Estimated by a model fitted to DFT

| Crystal | Space group | Case | Method | Result |
|---|---|---|---|---|
| diamond cubic Si | - | Si_i–P_Si center | ML-predicted hybrid DFT (HSE06) | binding energy (neutral defects, positive = bound) 1.24 eV |
| low quartz (SiO2) | - | Cu_i–As_O center | estimated hybrid DFT (HSE06) | binding energy (As_O^{-1} + Cu_i^{-1} ⇌ (As_O-Cu_i)^{-2}, positive = bound) 0.34 eV |
| wurtzite GaN | P63mc | F on N's site next to interstitial K | estimated hybrid DFT (HSE06) | binding energy (neutral defects, positive = bound) 0.47 eV |
| alpha-Al2O3 | R-3c | Mn on Al's site next to Ti on Al's site | surrogate hybrid DFT (HSE06) | binding energy (neutral defects, positive = bound) 1.45 eV |
| HfO2 | Pca21 | Br on O's site next to Fe on Hf's site | ML-estimated hybrid DFT (HSE06) | binding energy (Fermi level at the conduction band minimum, positive = bound) 0.68 eV |
| 4H-SiC | - | N_i–B_C center | ML-predicted hybrid DFT (HSE06) | binding energy (Fermi level at the conduction band minimum, positive = bound) -0.34 eV |
| zinc-blende InP | F-43m | Cl on P's site next to interstitial C | ML-hybrid DFT (HSE06) | binding energy (Cl_P^{+1} + C_i^{0} ⇌ (Cl_P-C_i)^{+1}, positive = bound) 1.19 eV |
| alpha-SnO | - | In_Sn–Cl_O center | ML-estimated hybrid DFT (HSE06) | binding energy (Fermi level in the middle of the gap, positive = bound) 0.36 eV |
| monoclinic ZrO2 | P21/c | N_O–Cu_Zr center | ML-estimated hybrid DFT (HSE06) | binding energy (neutral defects, positive = bound) 3.54 eV |
| ordered Hf0.5Zr0.5O2 | Pc | Ti_Zr–La_Hf center, ordered mixed crystal | ML-predicted hybrid DFT (HSE06) | binding energy (La_Hf^{-1} + Ti_Zr^{-2} ⇌ (La_Hf-Ti_Zr)^{-3}, positive = bound) -0.16 eV |